Machine-learning estimates, not calculations

Task: estimate the surrogate r²SCAN+rVV10 result for K(110) on HfN(110) (rock salt structure) (remark: this method has passed no lab check, and failed one on pairs that react).
Answer: work of separation 1.26 J/m²